ML estimates

trigonal Ag15Br17INa3 (P31m); ML-DFT (r2SCAN); electronic permittivity by r2SCAN 3.86
rhombohedral CuO23Pt8Si7 (R-3); ML-r2SCAN+U and HSE06; electronic permittivity 4.67
orthorhombic Tl2SrMnS4 (thallium strontium manganese sulfide) (P21212); ML-HSE06, on the structure from r2SCAN+rVV10; electronic permittivity in HSE06 6.74
orthorhombic Ga3H3P3Sb (Cmc21); ML-HSEsol; electronic permittivity 7.74
Hg3IO5 (P-1); ML-r2SCAN0; electronic permittivity 4.60
monoclinic Ca3O9Se2 (C2/c); ML-hybrid DFT (HSE06); electronic permittivity 3.25
orthorhombic AlF4NO (Pmmn); ML-r2SCAN+U and HSE06; electronic permittivity 2.15
orthorhombic Rb3GaSb2 (rubidium gallium antimonide) (Ibam); ML-DFT (r2SCAN); electronic permittivity by r2SCAN 6.70
monoclinic Li2VO3 (lithium vanadium oxide) (Cc); ML-hybrid DFT (HSE06); electronic permittivity 4.25
monoclinic As3Cd2PSn2 (C2); ML-hybrid DFT (HSE06); electronic permittivity 11.8
tetragonal RbPb2I5 (rubidium lead iodide) (I4/mcm); ML-hybrid DFT (HSE06); electronic permittivity 5.55
triclinic MoO7SnTe (P1); ML-hybrid DFT (HSE06); electronic permittivity 4.27
monoclinic Ag2CuVO4 (silver copper vanadium oxide) (Cc); ML-hybrid DFT (HSE06); electronic permittivity 5.37
cubic K2LiIrH6 (potassium lithium iridium hydride) (Fm-3m); ML-DFT (r2SCAN); electronic permittivity by r2SCAN 3.23
monoclinic Ba3I2O4Si (Cm); ML-hybrid DFT (HSE06); electronic permittivity 3.34
monoclinic MgY2MoO6 (magnesium yttrium molybdenum oxide) (P21/c); ML-r2SCAN+U and HSE06; electronic permittivity 4.37
monoclinic Al2Cd4Li5S12V (P2); ML-DFT (r2SCAN); electronic permittivity by r2SCAN 5.14
Li6LaP3 (R-3m); ML-DFT (r2SCAN); electronic permittivity by r2SCAN 8.6
orthorhombic K5O4Sb (Pmn21); ML-hybrid DFT (HSE06); electronic permittivity 2.82
orthorhombic NiFeCrO4 (nickel iron chromium oxide) (Imma); ML-r2SCAN+U and HSE06; electronic permittivity 5.01
orthorhombic TlLaO3 (thallium lanthanum oxide) (Pnma); ML-r2SCANh; electronic permittivity 5.17
orthorhombic BaLu2Nb2O9 (barium lutetium niobium oxide) (Cmc21); ML-HSEsol; electronic permittivity 4.41
monoclinic N6Na4Si2Sr3 (C2/m); ML-DFT (r2SCAN); electronic permittivity 4.54
orthorhombic F12HfTe2 (Pnnm); ML-DFT (r2SCAN); electronic permittivity 2.36
rhombohedral CsO6SbTi2 (R3); ML-DFT (r2SCAN); electronic permittivity by r2SCAN 4.11
triclinic Fe7Ta3O18 (iron tantalum oxide) (P1); ML-DFT (r2SCAN); electronic permittivity by r2SCAN 5.95
BaZrTiBeO6 (P-4m2); ML-hybrid DFT (HSE06); electronic permittivity 4.37
monoclinic SrMgHf2S6 (strontium magnesium hafnium sulfide) (C2/m); ML-r2SCAN and HSE06; electronic permittivity 5.38
monoclinic Ba3O26S3Ta4Zr2 (P21/c); ML-DFT (r2SCAN); electronic permittivity by r2SCAN 3.54
Ag2HgSiTe4 (I-4); ML-r2SCAN and r2SCAN+rVV10; electronic permittivity 10.9
trigonal Ba3SrCa8Sb8 (barium strontium calcium antimonide) (P-3m1); ML-hybrid DFT (HSE06); electronic permittivity 7.43
cubic FeMg4Nb2O12Tl (Fm-3m); ML-r2SCAN+U and HSE06; electronic permittivity 4.62